Surrogate-model predictions

monoclinic HfO2 in P21/c, Hf on O's site next to a vacancy of O; surrogate HSE06; complex binding energy for total charge +8: -1.46 eV
monoclinic ZrO2 in P21/c, one Li atom in place of a host Zr atom paired with the W-on-Zr substitution at nearest-neighbour distance; surrogate HSE06; charge-conserving binding energy for Li_Zr(-1) + W_Zr(+2) → Li_Zr–W_Zr(+1): 0.75 eV
4H-SiC, nearest-neighbor pair of Sn substituting for C and Se substituting for C; ML-HSE06; binding energy (positive if they attract) (Fermi level at mid-gap): -0.1 eV